Estimated by a model fitted to DFT

{"compound": "corundum (aluminum oxide)", "system": "Ga(Al)–C(i)", "method": "ML-HSE06", "remark": "shallow levels aren't counted", "(2-/3-) level relative to the valence band maximum [eV]": 7.72}
{"compound": "wurtzite GaN", "space_group": "P63mc", "system": "B on Ga's site next to Lu on Ga's site", "method": "estimated HSE06", "remark": "shallow levels aren't counted", "(+/0) level relative to the valence band maximum [eV]": 0.31}